Within ML-r2SCAN meta-GGA, the (001) surface of RuSi15C16 (Cm) is found to have a surface energy of 2.48 J/m2.